Estimates, from a fitted model

For each compound: ML-estimated energy gap [eV]; ML-estimated volume per atom V₀ [Å³]
As2Ni3S8: 1.2 18.9
Cs2Pt0.01Zr0.99O3: 4.2 22
RbAs3Se5: 1.6 28
VPd3O4F3: 1.7 12.6
Na4SrN2: 1.2 19.8
Bi2GdO4Cl0.95Br0.05: 2.4 16.8
K2YbClO2: 3.8 20
Gd2Fe2S5: 1.0 19.6